Estimates for ideal, clean interfaces

[estimated r2SCAN+rVV10] Pm-3m SrTl(110) on P-6m2 MoP(10-10): work of interfacial separation = 2.15 J m⁻²
[estimated r2SCAN+rVV10] ScPt(111)/Ti₂InN(0001) interface: work of interfacial separation = 3.74 J m⁻²
[estimated r2SCAN+rVV10] ZrTe₅(010)/bcc W(111) interface: work of interfacial separation = 1.91 J m⁻²
[estimated r2SCAN+rVV10] Fd-3m TiW(100) [bcc (100)] on Pmmn RuB2(001): work of interfacial separation = 4.47 J m⁻²
[estimated r2SCAN+rVV10] K₂SO₄(001)/AlNbO₄(20-1) interface: work of interfacial separation = 0.62 J m⁻²
[estimated r2SCAN+rVV10] Sm(0001)/Sc₃InN(110) interface: work of interfacial separation = 1.9 J m⁻²
[estimated r2SCAN+rVV10] Ibam V6Si5(011) on Pnma PtGe(101): work of interfacial separation = 3.16 J m⁻²
[estimated r2SCAN+rVV10] Ti₂GaN(10-10)/In(101) interface: work of interfacial separation = 1.52 J m⁻²
[estimated r2SCAN+rVV10] I-43d Cu15Si4(100) on Fm-3m InTe(100): work of interfacial separation = 1.32 J m⁻²
[estimated r2SCAN+rVV10] WB(112)/TiC(100) interface: work of interfacial separation = 3.62 J m⁻²
[estimated r2SCAN+rVV10] SiS₂(100)/MgI₂(0001) interface: work of interfacial separation = 0.15 J m⁻²
[estimated r2SCAN+rVV10] Tc(10-11)/Ir₃Si(001) interface: work of interfacial separation = 5.97 J m⁻²
[estimated r2SCAN+rVV10] CaWO₄(112)/Nb₂O₅(111) interface: work of interfacial separation = 1.27 J m⁻²
[estimated r2SCAN+rVV10] Fm-3m Au(111) on Fd-3m YNi2(110): work of interfacial separation = 3.28 J m⁻²
[estimated r2SCAN+rVV10] Ta₂N(0001)/Rh(100) interface: work of interfacial separation = 6.96 J m⁻²
[estimated r2SCAN+rVV10] C2/c Cu6Sn5(001) on P4/nmm ZrS(001): work of interfacial separation = 0.75 J m⁻²
[estimated r2SCAN+rVV10] Ir(111) on BaO-ended BaZrO3(001) (cubic perovskite structure) (remark: this method failed a lab check: a work of adhesion's change between two substrates): work of separation (WoS) = 0.94 J m⁻²
[estimated r2SCAN+rVV10] PdCu₃(100)/TbHg(110) interface: work of interfacial separation = 2.97 J m⁻²
[estimated r2SCAN+rVV10] Pa-3 CuS2(100) on Pm-3m NbO(100): work of interfacial separation = 3.85 J m⁻²
[estimated r2SCAN+rVV10] MgB₂(10-11)/hexagonal CdSe(0001)B interface (remark: this method failed a lab check: work of separation): work of interfacial separation = 1.2 J m⁻²
[estimated r2SCAN+rVV10] RuAl(100)/BiInO₃(110) interface (remark: this method failed a lab check: work of separation): work of interfacial separation = 1.88 J m⁻²
[estimated r2SCAN+rVV10] Pm-3m TiIr3(100) on Ibam Ti6Ge5(010): work of interfacial separation = 4.67 J m⁻²
[estimated r2SCAN+rVV10] ferroelectric orthorhombic HfO₂(100)/Bi₂MgO₆(100) interface: work of interfacial separation = 1.91 J m⁻²
[estimated r2SCAN+rVV10] Cd(0001) in contact with LaAlO₃(11−20) (remark: this method failed a lab check: a work of adhesion's change between two substrates): work of separation (WoS) = 0.58 J m⁻²